crystal, symmetry, system, theory, remark, result
Pt (111) deposited on V-terminated V2AlC (0001) (211 MAX structure), -, -, ML-r2SCAN+rVV10, this method failed a lab check, W_sep 6.10 J/m²
TiPt8 on N-terminated diamond(110), -, -, ML-r2SCAN, -, interfacial energy 5.03 J/m²
"ZnSe0.8125S0.1875/Ge0.96875Si0.03125 heterostructure, pseudomorphic on Zn0.5625Cd0.4375Se(110)", -, -, ML-HSE06 with spin–orbit coupling, this method failed a lab check, CBO (Si0.03125Ge0.96875 − ZnS0.1875Se0.8125) -0.24 eV
Nb (110) deposited on C-terminated WC (0001) (tungsten carbide structure), -, -, ML-r2SCAN+rVV10, this method failed a lab check, W_sep 6.59 J/m²
K (110) deposited on YF3 (010) (β-YF3 structure), -, -, ML-r2SCAN+rVV10, this method failed a lab check, W_sep 0.24 J/m²
Sn(100) on RuB2(210) (ruthenium diboride structure), -, -, ML-r2SCAN+rVV10, this method failed a lab check, W_sep 1.88 J/m²
ordered inverse spinel O4SnZn2, "P4122, #91", H interstitial, ML-DD-RSH-CAM, further charges may be stable, trap level Et − Ev (0/+1) 4.77 eV
Cu2O4P, "P-1, #2", -, ML-HSE06, -, hole effective mass 8.3 m_e
AlGaP4Se13, "P-1, #2", -, ML-r2SCAN+rVV10, -, shear modulus G 8.4 GPa
Ag3RbAu4, Pmmm, -, ML-r2SCAN, -, E_f -0.10 eV/atom
N2O2Si2Sr, "Cmc21, #36", -, ML-HSE06, -, electronic contribution to the dielectric constant 3.30
CaCu5-type NdPt5, -, -, ML-r2SCAN, -, resistivity ρ at 300 K 22.5 micro-ohm cm
S2Sc2Te2W, "P-43m, #215", -, ML-r2SCAN+rVV10, -, E_f -1.13 eV/atom
Au (111) deposited on WO3 (010) (monoclinic tungsten trioxide structure), -, -, ML-r2SCAN+rVV10 with HSE06 band edges, -, n-type Schottky barrier height 0.19 eV
interface between crystalline HfZrN2 and amorphous ZrO2, -, -, ML-r2SCAN, a learned potential made the glass; this method failed a lab check, effective workfunction Φ_eff 3.63 eV
AlGa7O12, "P-1, #2", Ge substituting for Al, ML-HSE06, further charges may be stable, trap level Et − Ev (0/+1) 4.39 eV
GaGdO3, "C2/m, #12", -, ML-HSE06, -, total (electronic + ionic) dielectric constant 14.5
Cd0.4375Mg0.5625Se/Zn0.5Mg0.5Se0.125Te0.875 on InP(001), -, -, ML-HSE06 with spin–orbit coupling, this method failed a lab check, VBO (Cd0.4375Mg0.5625Se − Zn0.5Mg0.5Se0.125Te0.875) -1.09 eV
P212121 BaSiO3(001) on Pmn21 Cu2ZnSiS4(010), -, -, ML-r2SCAN+rVV10 with HSE06 band edges, -, VBO (BaSiO3 − Cu2ZnSiS4) -1.85 eV
MnO5Ti2, "Cmcm, #63", F substituting for O, ML-r2SCAN with HSE06 band edges, further charges may be stable, trap level Et − Ev (0/+1) 2.58 eV
"amorphous In–Ga–Sb–Se (51 at.% In, 19 at.% Ga, 25 at.% Sb and 5 at.% Se)", -, -, ML-r2SCAN with HSE06's shift, a learned potential made the glass; this method failed a lab check, predicted optical band gap Eg from the Tauc plot 0.33 eV
F6Na3Tl(210), "Pna21, #33", -, ML-r2SCAN, -, surface energy 0.43 J/m²
CuGa6Sr(113), "P4/mmm, #123", -, an ML model of the study of adsorption in HSE06+D4 (starting from r2SCAN's structures), -, H adsorption energy (HSE06+D4) -0.30 eV
Mo in Al at 800 K, -, -, ML-r2SCAN, -, free energy of grain boundary segregation -0.33 eV
HoFeSi3, I4mm, -, ML-r2SCAN, -, bulk modulus 127 GPa
CuHfS3Tl(101), "Pnma, #62", -, ML-r2SCAN+rVV10, -, surface energy 0.49 J/m²
"Ga0.8125In0.1875As/In0.1875Al0.0625Ga0.75As heterostructure, pseudomorphic on InP(001)", -, -, ML-HSE06 with spin–orbit coupling, this method failed a lab check, CBO (In0.1875Al0.0625Ga0.75As − In0.1875Ga0.8125As) 0.07 eV
amorphous As17Te61S22, -, -, ML-r2SCAN+D3, a learned potential made the glass, ΔE_form 0.07 eV/atom
AgZnNbO4, P4322, "(110) surface, from the bulk band edges", ML-r2SCAN, -, valence band maximum below the vacuum level 5.95 eV
RbHoP4O12, P21/c, -, ML-DD-r2SCANH with spin-orbit coupling, 4f levels left out, predicted energy gap 10.07 eV
Cmcm HfSi2(010) on Cm AlGa3N4(010) [wurtzite (11-20)], -, -, ML-r2SCAN+rVV10 with HSE06 band edges, this method failed a lab check, n-type Schottky barrier height 1.07 eV
AsGeZr2(130), "Cmcm, #63", -, ML-r2SCAN, -, E_vac − EF 3.96 eV